Properties predicted by machine learning for known or invented materials (not first-principles results)

When Fm-3m ThN(100) on a Pm-3m CsHgF3(100) substrate is calculated with ML-r2SCAN+rVV10 with HSE06 band edges (remark: this method failed a lab check), the hole injection barrier is 2.54 eV.
When Im-3m Li(110) on P4/nmm SrHCl(001) is calculated with ML-r2SCAN+rVV10 with HSE06 band edges (remark: this method failed a lab check), the hole injection barrier is 4.52 eV.
We ran ML-r2SCAN+rVV10 with HSE06 band edges on I4/mcm CoSn2(101) on a Fm-3m Mg2Sn(110) substrate (remark: this method failed a lab check) and found that its hole injection barrier is -0.05 eV.
We ran ML-r2SCAN+rVV10 with HSE06 band edges on Pbcn V2C(110) on a P-4m2 AlGaAs2(001) [zincblende (100)] substrate, lattice match 3 (remark: this method failed a lab check) and found that its hole injection barrier is 0.86 eV.
We ran ML-r2SCAN+rVV10 with HSE06 band edges on P6_3/mmc Ti2AlC(0001) on an I4/mmm Ba2ZrO4(001) substrate (remark: this method failed a lab check) and found that its hole injection barrier is 4.40 eV.
When Fm-3m LaH2(111) on a Fm-3m PbTe(111) substrate is calculated with ML-r2SCAN+rVV10 with HSE06 band edges (remark: this method failed a lab check), the hole injection barrier is 1.05 eV.
When P6_3/mmc Ti2AlN(10-10) on an I4/mcm Ba3SiO5(112) substrate is calculated with ML-r2SCAN+rVV10 with HSE06 band edges (remark: this method failed a lab check), the hole injection barrier is 2.61 eV.
We ran ML-r2SCAN+rVV10 with HSE06 band edges on P-421c Pd4S(100) on P-31m Li2ZrF6(10-10) (remark: this method failed a lab check) and found that its hole injection barrier is 6.30 eV.
When Pm-3m PdCu3(110) on R-3m NaN3(01-12) is calculated with ML-r2SCAN+rVV10 with HSE06 band edges (remark: this method failed a lab check), the hole injection barrier is 2.82 eV.
We ran ML-r2SCAN+rVV10 with HSE06 band edges on P6_322 Ni3N(10-11) on a P6_3mc MgTe(10-10) substrate (remark: this method failed a lab check) and found that its hole injection barrier is 1.62 eV.
When P6/mmm HfB2(11-20) on F-43m BeSe(110) is calculated with ML-r2SCAN+rVV10 with HSE06 band edges (remark: this method failed a lab check), the hole injection barrier is 1.92 eV.
We ran ML-r2SCAN+rVV10 with HSE06 band edges on Im-3m Nb(110) on a Fm-3m K2S(111) substrate (remark: this method failed a lab check) and found that its hole injection barrier is 2.82 eV.
When P6_3/mmc Cd(0001) on a Pnna GeAsSe(001) substrate, lattice match 2 is calculated with ML-r2SCAN+rVV10 with HSE06 band edges (remark: this method failed a lab check), the hole injection barrier is 1.74 eV.
When C2/c Cu6Sn5(001) on Pc Ag2ZnSiO4(010) is calculated with ML-r2SCAN+rVV10 with HSE06 band edges (remark: this method failed a lab check), the hole injection barrier is 1.93 eV.
When R-3m HgIn(11-20) on a Pnma Ca3AsN(100) substrate is calculated with ML-r2SCAN+rVV10 with HSE06 band edges (remark: this method failed a lab check), the hole injection barrier is 0.56 eV.
We ran ML-r2SCAN+rVV10 with HSE06 band edges on P6_3/mmc Ta2AlC(0001) on a Cmce KO(111) substrate (remark: this method failed a lab check) and found that its hole injection barrier is 0.79 eV.
We ran ML-r2SCAN+rVV10 with HSE06 band edges on Pm-3m ThTe(110) on Fm-3m LiI(100) (remark: this method failed a lab check) and found that its hole injection barrier is 3.61 eV.
When P4/mbm V3B2(100) on a Pn-3m Cu2O(110) substrate is calculated with ML-r2SCAN+rVV10 with HSE06 band edges (remark: this method failed a lab check), the hole injection barrier is 1.22 eV.
We ran ML-r2SCAN+rVV10 with HSE06 band edges on I4/m Ti5Se4(100) on P63mc AlN(10-10) (remark: this method failed a lab check) and found that its hole injection barrier is 3.07 eV.
When P6_3/mmc V2AlC(0001) on a Fm-3m CaTe(100) substrate is calculated with ML-r2SCAN+rVV10 with HSE06 band edges (remark: this method failed a lab check), the hole injection barrier is 1.98 eV.
We ran ML-r2SCAN+rVV10 with HSE06 band edges on Pm-3m MgAu(110) on a P4_2/nmc HfO2(100) substrate, lattice match 4 (remark: this method failed a lab check) and found that its hole injection barrier is 4.42 eV.
When Fm-3m InTe(110) on a Pnma BeAl2O4(101) substrate is calculated with ML-r2SCAN+rVV10 with HSE06 band edges (remark: this method failed a lab check), the hole injection barrier is 4.08 eV.
We ran ML-r2SCAN+rVV10 with HSE06 band edges on Cmcm Pd3S(001) on a P-43m Cu3NbSe4(110) substrate (remark: this method failed a lab check) and found that its hole injection barrier is 1.07 eV.
When Pm-3m Ni3Ge(110) on Im-3 IrAs3(100) is calculated with ML-r2SCAN+rVV10 with HSE06 band edges (remark: this method failed a lab check), the hole injection barrier is -0.34 eV.
We ran ML-r2SCAN+rVV10 with HSE06 band edges on Cmcm Y3Ge4(001) on R-3m SrZrN2(10-14) (remark: this method failed a lab check) and found that its hole injection barrier is 1.35 eV.
When P4/mmm NbRu(101) on a R-3 CaSnO3(0001) substrate is calculated with ML-r2SCAN+rVV10 with HSE06 band edges (remark: this method failed a lab check), the hole injection barrier is 4.89 eV.
We ran ML-r2SCAN+rVV10 with HSE06 band edges on Fm-3m Pd(100) on P-3m1 Nd2O2Se(0001) (remark: this method failed a lab check; 4f levels left out) and found that its hole injection barrier is 1.11 eV.
When Pa-3 PdAs2(111) on an Ibam Ba2ZnBi2(010) substrate is calculated with ML-r2SCAN+rVV10 with HSE06 band edges (remark: this method failed a lab check), the hole injection barrier is -0.18 eV.
When I4/m Nb5Te4(110) on a P6_3mc GaN(11-20) substrate is calculated with ML-r2SCAN+rVV10 with HSE06 band edges (remark: this method failed a lab check), the hole injection barrier is 2.15 eV.
When Pm-3m MgPd(111) on a Cm AlGa3N4(010) [wurtzite (11-20)] substrate is calculated with ML-r2SCAN+rVV10 with HSE06 band edges (remark: this method failed a lab check), the hole injection barrier is 2.06 eV.
We ran ML-r2SCAN+rVV10 with HSE06 band edges on Fm-3m Al(111) on Pnma SrCaGe(100) (remark: this method failed a lab check) and found that its hole injection barrier is 0.38 eV.
When Fm-3m YSe(100) on Cm AlGa3N4(010) [wurtzite (11-20)] is calculated with ML-r2SCAN+rVV10 with HSE06 band edges (remark: this method failed a lab check), the hole injection barrier is 2.71 eV.